BeCaS2 in P3m1, neutral S vacancy, S-rich / ML-DFT (r2SCAN) / formation energy E_f: 4.5 eV
tetragonal Ba17 S16 in I4/m / ML-optB86b-vdW / enthalpy of formation: -2.2 eV per atom
β-Al0.25Ga1.75O3/β-Al0.75In0.5Ga0.75O3 on β-Al0.5In0.5GaO3(010) / an ML model of a dielectric-dependent hybrid + SOC (remark: this method failed a lab check) / VBM of β-Al0.25Ga1.75O3 relative to β-Al0.75In0.5Ga0.75O3: 0.1 eV
MgGe4Te5 in R-3m, (10-11) surface / ML-r2SCAN+rVV10 / ionization energy: 4.7 eV